compound & method & segregation free energy at grain boundaries (ΔF_seg) [eV] \\
\hline
Mo(La) alloy at 550 K & ML-r2SCAN & -2.16 \\
W(Nb) alloy at 550 K & ML-r2SCAN & -0.34 \\